Values estimated by a neural network for real and hypothetical materials (not first-principles results)

ML-r2SCAN+rVV10 run on P63/mmc Na3P(10-10) on I41/amd BaCu2O2(100) (remark: this method failed a lab check) finished: work of separation = 1.02 J m⁻²
ML-r2SCAN+rVV10 run on Ta2C(10-10)/CoCr2O4(110) (remark: this method failed a lab check) finished: work of separation = 3.74 J m⁻²
ML-r2SCAN+rVV10 run on LiOH(001)/MnS(100) (remark: this method failed a lab check) finished: work of separation = 0.46 J m⁻²
ML-r2SCAN+rVV10 run on Imma Zn2SnO4(001) [spinel (100)] on P63/mmc Sc2O2S(0001) (remark: this method failed a lab check) finished: work of separation = 1.31 J m⁻²
ML-r2SCAN+rVV10 run on BiOF(001)/Ca3Ti2O7(100) (remark: this method failed a lab check) finished: work of separation = 0.94 J m⁻²
ML-r2SCAN+rVV10 run on BaO(100)/Xe(111) (remark: this method failed a lab check) finished: work of separation = 0.18 J m⁻²
ML-r2SCAN+rVV10 run on TiSi2(010) [Cmcm]/GeS(100) (remark: this method failed a lab check) finished: work of separation = 1.49 J m⁻²
ML-r2SCAN+rVV10 run on LaS(100)/LaNbO4(110) (remark: this method failed a lab check) finished: work of separation = 0.90 J m⁻²
ML-r2SCAN+rVV10 run on F-43m BP(100) on Cmcm SnSe(010) (remark: this method failed a lab check) finished: work of separation = 1.33 J m⁻²
ML-r2SCAN+rVV10 run on Pcca BiGaO3(001) on P21/c HfO2(10-1) (remark: this method failed a lab check) finished: work of separation = 1.68 J m⁻²
ML-r2SCAN+rVV10 run on TaN(10-10) [P-62m]/BaTiF6(11-20) (remark: this method failed a lab check) finished: work of separation = 1.44 J m⁻²
ML-r2SCAN+rVV10 run on AlP(111)A/SrZn2As2(0001) (remark: this method failed a lab check) finished: work of separation = 1.41 J m⁻²